Rough figures, taken from calculations and perturbed at random

When a complex of N on the Si site and a Sn atom occupying a Si site in diamond cubic Si is calculated with approximate HSE06, the Fermi-level-dependent binding energy at the conduction band's bottom is 0.55 eV. We ran approximate HSE06 on substitutional titanium on the aluminum sublattice paired with a Zr_Al substitution in wurtzite AlN (P63mc) and found that its binding energy, neutral complex from neutral partners is 1.1 eV. When a single Ga interstitial with Mn on the Ga sublattice as its nearest neighbour in wurtzite GaN (P63mc) is calculated with approximate HSE06 (remark: Mn_Ga–Ga_i(+1) has rearranged away from the named sites; Mn_Ga–Ga_i(0) has rearranged away from the named sites; at or just beyond a band edge in HSE06), the energy of the +1/0 transition above the valence band top is 3.29 eV. When tungsten on the hafnium site paired with yttrium in place of one hafnium atom in Hf0.5Zr0.5O2 in hafnia's polar orthorhombic form, with Hf and Zr in alternate (001) planes is calculated with approximate HSE06, the binding energy of the neutral pair is 2.58 eV. We ran approximate HSE06 on a complex of As substituting for Te and a Cl atom occupying a Te site in zinc-blende CdTe and found that its binding energy (positive if they attract) (As_Te(-1) + Cl_Te(+1) → As_Te–Cl_Te(0)) is 0.36 eV. When interstitial copper in monoclinic HfO2 (P21/c) is calculated with approximate HSE06, the energy of the +1/-1 transition above the valence band top is 5.15 eV. We ran approximate HSE06 on C on O's site next to a vacancy of O in α-Al2O3 (remark: C_O–v_O(+4) may not be converged) and found that its +4/+2 thermodynamic level (from VBM) is 2.74 eV. When the first-neighbour pair formed by the Y_Hf substitutional defect and F at a site normally held by O in hafnon, HfSiO4 is calculated with approximate HSE06, the +1/0 thermodynamic level (from VBM) is -0.13 eV. We ran approximate HSE06 on a complex of tin at a gallium site and an extra, interstitial hydrogen atom in beta-Ga2O3 (C2/m) and found that its +2/0 level relative to the VBM is 3.37 eV. When N on As's site next to Te on As's site in zinc-blende GaAs (F-43m) is calculated with approximate HSE06, the binding energy (Fermi level at mid-gap) is -0.48 eV. When Li in place of one Zn atom next to W on the In site in crystalline InGaZnO4, with Ga and Zn ordered in rows is calculated with approximate HSE06, the binding energy with pair and constituents neutral is 2.97 eV. When P occupying one In site as a nearest neighbour of one Cd atom in place of a host In atom in zinc-blende InP (F-43m) is calculated with approximate HSE06, the binding energy (Fermi level at mid-gap) is 0.81 eV. We ran approximate HSE06 on the 1NN complex of an interstitial C atom with a single C atom replacing Si in 4H-SiC and found that its CBM-referenced depth of ε(+1/0) is 1.87 eV. When Cl_Te–V_Te pair with charge +1 in ZnTe (zinc-blende) is calculated with approximate r2SCAN, the migration barrier (in all three dimensions) is 2.09 eV. When the nearest-neighbour pair of one Li atom in place of a host Zn atom and a single Ag atom replacing Zn in wurtzite ZnO (P63mc) is calculated with approximate HSE06, the ε(-1/-2) above the valence band maximum is 2.31 eV. We ran approximate HSE06 on B on Ge's site next to a vacancy of Ge in zinc-blende SiGe (an ordered alloy) (remark: B_Ge–v_Ge(0) can rearrange into a lower defect; v_Ge(0) can rearrange into a lower defect) and found that its binding energy (positive if they attract) (B_Ge(-1) + v_Ge(0) + h⁺ → B_Ge–v_Ge(0)) is 0.2 eV. We ran approximate HSE06 on a nearest-neighbor pair of substitutional sulfur on the carbon sublattice and sulfur substituting for carbon in cubic diamond (C) and found that its thermodynamic 0/-1 level above the valence band is 3.95 eV. When a complex of an empty O lattice site and N on the O sublattice at nearest-neighbour separation in alpha-quartz SiO2 (P3221) is calculated with approximate HSE06 (remark: N_O–v_O(+2) has rearranged away from the named sites; N_O–v_O(+1) has rearranged away from the named sites), the transition level above valence band (+2/+1) is -0.04 eV. We ran approximate r2SCAN on Pd migration by the interstitial mechanism in ZrSiO4 (I41/amd) (zircon-type, charge +2) and found that its kinetic barrier to long-range diffusion (along [0 0 1]) is 0.52 eV. When the O-on-S substitution adjacent to C at a site normally held by S in tungstenite (WS2) (P63/mmc) is calculated with approximate HSE06 (remark: C_S–O_S(-1) has its parts in two layers), the binding energy (positive if they attract) (C_S(-1) + O_S(0) → C_S–O_S(-1)) is -0.43 eV. When one H atom in an interstitial position and C at a site normally held by N on neighbouring sites in c-BN is calculated with approximate HSE06, the thermodynamic 0/-2 level above the valence band is 5.87 eV. We ran approximate HSE06 on mobile interstitial Ti carrying total charge +4 in monoclinic ZrO2 and found that its migration barrier (along [1 0 1]) is 2.1 eV.